compound & space group & system & method & remark & result \\
\hline
amorphous Bi71S22Sb7 & - & - & ML-r2SCAN+D3 & a learned potential made the glass & formation energy -0.27 eV per atom \\
tetragonal InGaAs2(001) [zincblende (100)] with a tetragonal Nd2O2Te(103) overlayer & - & - & ML-r2SCAN+rVV10 with HSE06 band edges & 4f levels left out & valence-band edge of the film above that of the substrate -0.65 eV \\
Pd & - & dilute-limit Ti incorporation & ML-r²SCAN & - & solution energy relative to the elemental solute -3.23 eV \\
Ge3CaAl4 & P4/mmm & - & ML-r²SCAN & - & ωp 3.82 eV \\
WIrZn & F-43m & (110) surface & ML-r²SCAN & - & surface energy σ 2.00 J/m^2 \\
Ho2ZnS2O14Se2 & P-1 & (001) face, from the bulk band edges & ML-HSE & 4f levels left out & valence band maximum below the vacuum level 8.63 eV \\
ZnCoCaSi2 & I-4m2 & - & ML-r²SCAN & - & modulus of rigidity 65 GPa \\
hexagonal Mn5Ge3(0001)/orthorhombic Ag2GeS3(100) & - & - & ML-r2SCAN+rVV10 & this method failed a lab check & separation work 1.56 J/m^2 \\